{"formula": "BaAgSnBi2", "sg": "I4/mmm", "xc": "ML-DFT (r2SCAN)", "ΔEf [eV per atom]": -0.4}
{"formula": "trimanganese diphosphide", "sg": "P4/mbm, No. 127", "xc": "ML-DFT (r2SCAN)", "ΔEf [eV per atom]": -0.5}